ML-HSEsol gives K4Sr4ZnTe7 (P63mc) (remark: without LO-TO splitting) a highest optical phonon frequency at Γ of 171 cm-1. ML-r²SCAN predicts that Sr4LiFeSiRu (Cm) has a predicted energy band gap of 0.00 eV. ML-r2SCAN+rVV10 gives monoclinic B10H10Br4MnN2 (C2/c, #15) an electron band mass of 9.9 m_0. ML-r2SCAN+rVV10 gives MgAl2Se4(0001) (R-3m) covered by LaS(100) (Fm-3m) (remark: this method failed a lab check) a work per unit area to separate the interface into two free surfaces of 0.49 J/m^2. ML-r2SCAN+rVV10 gives Au(111)/C40-type TaSi2(0001) (remark: this method failed a lab check) a reversible work per unit area to separate the interface into two free surfaces of 2.83 J/m^2. ML-r2SCAN+rVV10 gives amorphous bismuth niobium germanium aluminum oxide (Bi0.6Nb0.18Ge0.17Al0.05O1.765) (remark: a learned potential made the glass) an elastic modulus (E) of 55 GPa. ML-HSE06 predicts that a neutral vacant oxygen site (Va_O) in rhombohedral ScGa(BO3)2 (R-3, #148) (O-rich conditions) has a ΔEf of 6.36 eV. ML-r²SCAN gives F in Al at 600 K a Gibbs energy of GB segregation of -0.75 eV. ML-HSE06 predicts that manganese on the terbium site (Mn_Tb) in tetragonal TbPO4 (I41/amd, #141) (remark: further charges may be stable; 4f levels left out) has an ε(0/-) − Ev of 1.17 eV. ML-r2SCAN+rVV10 gives rhombohedral ScC3Bi4 (R3m, #160) a Drude plasma frequency of 4.32 eV. ML-r2SCAN+rVV10 gives ZnSe(110) (F-43m) covered by Co(0001) (P63/mmc) (remark: this method failed a lab check) a work per unit area to separate the interface into two free surfaces of 1.43 J/m^2. ML-r²SCAN predicts that the (112) surface of YTc3Si (P4/nmm) has a ΔE_H* (r2SCAN) of -1.14 eV. ML-r2SCAN+rVV10 gives amorphous C:H (8 at.% H, 1.867 g/cm3) (remark: a learned potential made the glass) an elastic modulus (E) of 182 GPa. ML-r²SCAN predicts that monoclinic Sr3W2O9 (C2/c, #15) has a hole effective mass mh* of 3.7 m_0. ML-r2SCAN+rVV10 with HSE06 band edges predicts that W(110)/rutile-type SnO2(110) has a Schottky barrier height for electrons of -0.35 eV. ML-r2SCAN with HSE06 band edges gives Nb2AlC/GaAs(100) (remark: this method failed a lab check) a Schottky barrier height for electrons of 0.42 eV. ML-r²SCAN predicts that a crystalline Ir3Ag/a-HfO2 stack (remark: a learned potential made the glass; this method failed a lab check) has a metal gate effective work function of 4.88 eV. ML-r2SCAN+rVV10 with HSE06 band edges predicts that selenium on the chlorine site (Se_Cl) in orthorhombic RbCdCl3 (Pnma, #62) (remark: further charges may be stable) has an ε(+/0) − Ev of 1.79 eV. ML-r²SCAN gives triclinic Ni2GeO3 (P-1, #2) (temperature: 300) an average LTC at 300 K excluding isotope scattering, from r2SCAN Boltzmann transport calculations of 6.1 W/(m·K). ML-RPBE gives the (151) surface of V2Ru2Ga (Cmcm) a COOH adsorption energy using the revised PBE functional of Hammer, Hansen and Nørskov of -1.35 eV. ML-r²SCAN gives C and O on each other's sites in orthorhombic Sc4CO4 (Cmc21, #36) (charge: 0) an energy cost of swapping two nearby atoms of 1.93 eV. ML-r2SCAN+rVV10 predicts that Ba and Sn on each other's sites in BaCaSnGeTe4 (P-1) (charge: 0) has an energy cost of swapping two nearby atoms of 0.04 eV. ML-r²SCAN predicts that the (112) facet of tetragonal ScNiBiO (P4/nmm, #129) has a work function of 3.86 eV. ML-r2SCAN+rVV10 with HSE06 band edges predicts that Fm-3m ScAs(100) on I-42m Cu2CdSiTe4(001) (remark: this method failed a lab check) has a Schottky barrier height for electrons of 0.68 eV.